Estimates, from a fitted model

Columns: ML-estimated band-gap energy [electron volts]; ML-estimated room-temperature thermal conductivity [W/m·K]; ML-estimated shear modulus G [GPa]; ML-estimated θ_D [K]; ML-estimated maximum zone-centre phonon frequency [cm-1]
BiV$_2$AlO$_8$ [No. 141] is 2.39 2.3 46.8 400 950
Cs2SnAs2Se6 is 1.48 0.55 9.6 146 270
Ga0.99Si0.01Se [P-6m2] is 2.12 13 18.6 207 330
Cu$_{0.6}$Tl$_{0.4}$AlTe$_2$ is 1.49 1.0 18.6 191 340
WFeBi$_2$O$_6$ is 1.46 1.7 42.6 275 740
Ti$_{0.95}$Zr$_{0.05}$CoSb [No. 216] is 0.96 17 77 414 270
Ga0.6Sb1.4Te0.06 is 0.55 2.4 27.0 232 210
KSnAg$_{0.85}$Cs$_{0.15}$S$_3$ is 2.18 0.55 10.4 181 380